Sb (0001)/HfSiO4 (100) (zircon structure) stack
functional: ML-r2SCAN+rVV10
remark: this method failed a lab check
interface separation energy: 0.35 J m⁻²

Si0.62Ta0.19Ti0.19O1.82N0.18 glass
functional: ML-HSE06 hybrid DFT
remark: a learned potential made the glass
predicted Eg including tail states: 3.78 eV

AgZn2InS4 (100) surface in I-42m, from the bulk band edges
functional: ML-r2SCAN meta-GGA
valence band maximum below the vacuum level: 6.26 eV

orthorhombic InVO4, magnesium replacing indium
functional: ML-r2SCAN with HSE06 band edges
remark: further charges may be stable
transition level ε(0/1−) measured from the VBM: 0.91 eV

RbPaI6 in R-3m
functional: ML-r2SCAN meta-GGA
high-frequency dielectric constant: 4.18

Co (0001)/Ni2Si (210) (Co2Si structure) stack
functional: ML-r2SCAN+rVV10
remark: this method failed a lab check
interface separation energy: 4.08 J m⁻²

Li2AgBi3Se6 (100) surface in C2/m, from the bulk band edges
functional: ML-HSE06 hybrid DFT
valence band maximum below the vacuum level: 4.77 eV

Gd3CaO (110) surface in Pm-3m
functional: ML-r2SCAN+rVV10
surface energy per unit area: 1.02 J m⁻²

ZrOS homobilayer
functional: ML-r2SCAN+rVV10
remark: this method failed a lab check
separation energy per unit area: 0.344 J m⁻²

orthorhombic NiGe (001) deposited on cubic ScNiBi (110)
functional: ML-r2SCAN+rVV10
remark: this method failed a lab check
work of separation per unit area: 2.15 J m⁻²

CaHfTiGe2 in R-3m
functional: ML-r2SCAN meta-GGA
unscreened plasma frequency: 2.26 eV

Zr12N4Cl8O3 in I4/m
functional: ML-r2SCAN meta-GGA
predicted bandgap energy: 0.00 eV

Li2HfF6 in P-31m
functional: ML-r2SCAN meta-GGA
bulk modulus B: 70 GPa

NbMoFeRu3ZnSn in P4/nmm, (103) surface
functional: ML-DFT (PBEsol)
work function Φ: 4.56 eV

Ag3AlP2 in Cmce, Fe on Al's site
functional: an ML model of the study of a defect (r2SCAN, against HSE06's band edges)
remark: further charges may be stable
ΔEf of the defect at midgap under optimal growth conditions for its formation: 0.96 eV

Na3Ca2TcO6 in C2/m
functional: ML-DD-r2SCANH with spin-orbit coupling
predicted bandgap energy: 2.24 eV